Surrogate-model predictions.

CaTe2 (Pa-3) by ML-DFT-HSE06 => ε_inf 6.3
CaSnO3 (R3c) by ML-r2SCAN+rVV10 => shear modulus 81 GPa
glassy Sc45Sb9Se46 (at.%) by ML-r2SCAN with HSE06's shift (remark: a learned potential made the glass; this method failed a lab check) => estimated Tauc optical gap 2.0 eV
NbSi2 (Cmcm), (021) surface by ML-RPBE => N adsorption energy (RPBE) -0.6 eV
Cu2HgSiS4 (Pmn21), Er on Hg's site by ML-DFT-HSE06 (remark: further charges may be stable; 4f levels left out) => ε(0/+1) − Ev 1.6 eV
Ta3Mg on amorphous HfO2 with 2 O/nm² between them by ML-DFT-r2SCAN (remark: a learned potential made the glass) => unrelaxed W_sep 3.1 J/m^2
amorphous SiO2/HfO2 interface modified by an oxide layer of 50 at.% Na and 50 at.% Rb on a cation basis by ML-DFT-r2SCAN (remark: a learned potential made the glass; this method failed a lab check; the HfO2 is largely crystalline) => ΔVth -1.93 V
bilayer LuBiSe3 by ML-r2SCAN+rVV10 (remark: this method failed a lab check) => work of separation 0.28 J/m^2